Machine-learning estimates, not calculations

Formula; Functional; Remark; Work of separation [J/m^2]
hexagonal Mg(0001)/Pu2C3-type Y2C3(100) interface; surrogate r2SCAN+rVV10; -; 1.3
Fm-3m TaN(100) on Fm-3m SnTe(100); surrogate r2SCAN+rVV10; this method failed a lab check: work of separation; 1.6
cubic VH2(110)/cubic CoCr2O4(110) interface; surrogate r2SCAN+rVV10; this method failed a lab check: work of separation; 2.2
Al(001)/anatase-structured TiO2(001) stack; surrogate r2SCAN+rVV10; this method failed a lab check: a work of adhesion's change between two substrates; 1.2
P63/mmc Cr2AlC(0001) on P4132 Nb3Al2C(100); surrogate r2SCAN+rVV10; -; 4.7
Fd-3m LaPt2(110) on Cc Cu2SnS3(010); surrogate r2SCAN+rVV10; this method failed a lab check: work of separation; 2.4
fcc Ac(111)/orthorhombic KO(111) interface; surrogate r2SCAN+rVV10; this method failed a lab check: work of separation; 0.4
Im-3m W(110) on Fm-3m Pd(111); surrogate r2SCAN+rVV10; -; 5.3
TaN(10-10) (P-6m2)/tetragonal NbP(001) interface; surrogate r2SCAN+rVV10; -; 3.7
hexagonal Ho(10-10)/orthorhombic La3TaO7(100) interface; surrogate r2SCAN+rVV10; this method failed a lab check: work of separation; 1.9
Pm-3m Sc3InN(111) on Im-3m Nb(100); surrogate r2SCAN+rVV10; -; 2.9
cubic TlBr(110)/hexagonal CuScO2(11-22) interface; surrogate r2SCAN+rVV10; -; 1.1
I4/mmm Ba2ZrS4(001) on Fm-3m Cs2SnCl6(100); surrogate r2SCAN+rVV10; -; 0.2
hexagonal MnAs(10-10)/orthorhombic AlGaN2(100) [wurtzite (11-20)] interface; surrogate r2SCAN+rVV10; this method failed a lab check: work of separation; 1.1
Ba(110)/BaO-ended BaTiO3(001) stack; surrogate r2SCAN+rVV10; this method failed a lab check: a work of adhesion's change between two substrates; 0.4
hexagonal NbAu2(10-11)/L10 NbIr(100) interface; surrogate r2SCAN+rVV10; -; 4
hexagonal YGa2(0001)/orthorhombic Ru2Si(100) interface; surrogate r2SCAN+rVV10; -; 4.3
cubic BaSnO3(110)/tetragonal Cu2S(101) interface; surrogate r2SCAN+rVV10; -; 1.1
anti-ThCr2Si2-type Gd2BiO2(101)/orthorhombic NiGe(101) interface; surrogate r2SCAN+rVV10; -; 1.4
body-centered tetragonal In(101)/orthorhombic SrRuO3(010) interface; surrogate r2SCAN+rVV10; -; 1.7
orthorhombic PbBr2(101)/enargite Cu3AsS4(110) interface; surrogate r2SCAN+rVV10; -; 0.3
hexagonal HfB2(10-11)/tetragonal GeO2(110) interface; surrogate r2SCAN+rVV10; this method failed a lab check: work of separation; 1.7
tetragonal WSi2(110)/corundum-type Mg4Nb2O9(0001) interface; surrogate r2SCAN+rVV10; this method failed a lab check: work of separation; 0.9
TaN(10-11) (P-6m2)/orthorhombic CsCuO(110) interface; surrogate r2SCAN+rVV10; this method failed a lab check: work of separation; 0.5
F-43m ZnTe(110) on Ima2 Sr2In2O5(100); surrogate r2SCAN+rVV10; -; 1.7
cubic SrHg(100)/TaN(11-20) (P-62m) interface; surrogate r2SCAN+rVV10; -; 2.4
Pnma Sr2Si(100) on Pca21 HfO2(100); surrogate r2SCAN+rVV10; -; 1
Ce(111)/SrF2(111) stack; surrogate r2SCAN+rVV10; this method failed a lab check: a work of adhesion's change between two substrates; 0.6
cubic Ca(111)/monoclinic PbTi3O7(001) interface; surrogate r2SCAN+rVV10; this method failed a lab check: work of separation; 2.4
Sc(0001) on YF3(001) (β-YF3 structure); surrogate r2SCAN+rVV10; this method failed a lab check: a work of adhesion's change between two substrates; 1.4
F-43m CdSe(100) on P-4m2 Si3Ge(110) [diamond structure (100)]; surrogate r2SCAN+rVV10; -; 1.4
tetragonal YSi2(103)/fcc Pt(110) interface; surrogate r2SCAN+rVV10; -; 4.5